Estimates, from a fitted model

For each compound: ML-estimated bandgap [electron volts]; ML-estimated volume modulus [GPa]; ML-estimated melting point [K]
DyKO8W2 | 4.3, 111, 1584
ordered Mg0.5Cd0.5Te | 2.4, 39.2, 1254
CrPrS3 | 1.2, 97, 1778
orthorhombic CsNaO [Pnma] | 3.0, 28.8, 881
Ga0.81As1.19Se0.06 | 1.2, 61, 1135
orthorhombic Ba0.01Sr0.99H2 [Pnma] | 4.0, 40.0, 1210
La2S2Se2Zn | 2.3, 61, 1613
Ba2O5Sb2 | 3.0, 40.2, 1324
CaNi1.5Zn1.5P4O14 | 4.8, 94, 1385
Sn0.99In0.01S [Pnma] | 1.1, 35.8, 1120
cubic C3GaN2 [Ia-3] | 4.4, 19.7, 643
KMg4P3 | 1.9, 38.9, 1534
Al0.108B0.027Ga0.365In0.5P | 2.0, 79, 1293
Cs6Ga21Se34Cl | 2.7, 24.9, 1189
CeO0.185S1.665 | 1.8, 80, 1884
Eu0.94Ca0.06Tb2O4 | 2.5, 128, 2272
In0.32Ga0.68As | 1.0, 68, 1266
Al0.77Ga0.23As0.81Sb0.19 | 1.7, 71, 1515
EuZn3P3 [P63/mmc] | 1.1, 66, 1462
Cd0.06Al0.94Te0.06As0.94 | 2.1, 73, 1685
Br2O11Sb8 | 2.9, 29.5, 921
CeCsMnSe3 | 1.8, 22.9, 1467
AsBrCd3Se4 | 2.2, 30.9, 974
GeH10Na2O8 | 5.6, 28.2, 591
CeB5NO11 | 3.9, 53, 1034
KAs2BiS6 | 1.8, 21.8, 794
KY0.7Gd0.3Te2 | 2.3, 29.1, 1531
InSb2S4Cl0.97F0.03 | 1.8, 29.2, 872
orthorhombic BInSe5Zn2 [Cmc2_1] | 2.3, 48.1, 1192
GaV3.9Cr0.1S8 | 0.25, 110, 1577
monoclinic AgS3Tl2Y [P2_1/c] | 1.7, 42.6, 1110
S4SiSrZn | 4.1, 44.9, 1379